At the ML-r²SCAN level, C<sub>9</sub>H<sub>7</sub>NO<sub>4</sub>Zn (#8) shows an elastic constant (C11) of 48 GPa. At the ML-r²SCAN level, Ni1 Pt4 Ru2 Sc1 (#166) shows a volume of 15 Å³ per atom. According to ML-r2SCAN+U shifted to the HSE06 gap, Cr1 K1 O7 V2 (#13) has an onset of direct absorption at 10 per μm of 3.7 eV. According to ML-r2SCAN+rVV10, B-terminated TaB<sub>2</sub> (0001) covered by Cu (111) (remark: this method failed a lab check) has a contact angle of 41 degrees.